Learned estimates of DFT results for possibly hypothetical materials (not calculations):

| Compound | Space group | Case | Theory | Remark | Result |
|---|---|---|---|---|---|
| C₁₀H₈Al₂O₂S | P1̄, triclinic | - | ML-r2SCAN+rVV10 | - | mean electron effective mass 5.1 m_e |
| tetragonal Nb₂₁S₈(110) on a tetragonal HfO₂(001) substrate | - | - | ML-r2SCAN+rVV10 with HSE06 band edges | this method failed a lab check | electron barrier 1.54 eV |
| La₆Sb₃As₂P | C2/m, monoclinic | (001)-oriented surface | ML-BEEF-vdW, on RPBE's structures | - | adsorption energy of S by BEEF-vdW -1.51 eV |
| Pt₂Cu₉Ge | P4/mmm, tetragonal | - | ML-r2SCAN | - | formation energy -0.11 eV/atom |
| CuNdS₂ | R3̄m, rhombohedral | - | ML-r2SCAN | without LO-TO splitting | highest zone-center phonon frequency 367 cm-1 |
| Y₂Ba₃Si₄O₁₄ | P321, trigonal | (101̄0)-oriented surface | ML-r2SCAN | - | ionization energy 5.52 eV |
| Pt₅Ir₃Ti₃₀O₂ | Pca2₁, orthorhombic | - | ML-r2SCAN | - | plasma frequency 1.62 eV |
| RuAl₆Nb₇ | P6̄2m, hexagonal | (112̄1)-oriented surface | ML-r2SCAN | - | surface energy 2.18 J/m2 |
| GaBaSi₅O₂N₇ | P1, triclinic | H interstitial, in the growth regime where the defect forms most readily | ML-r2SCAN with HSE06 band edges | further charges may be stable | formation energy with Fermi level in mid gap 1.25 eV |
| glassy (Sn₀.₈₈Ge₀.₀₉Zr₀.₀₃)O₂ | - | - | ML-r2SCAN with HSE06's shift | a learned potential made the glass; this method failed a lab check | predicted Tauc gap 2.35 eV |
| WLa₂N₄ | Pnma, orthorhombic | - | ML-r2SCAN, quasi-harmonic to first order | - | mean linear thermal expansion at 300 K by r2SCAN 7.8 10⁻⁶/K |
| WSSe monolayer (S side down) on a TiTe₂ electrode | - | - | ML-r2SCAN+rVV10 with HSE06 band edges | this method failed a lab check | electron barrier 0.96 eV |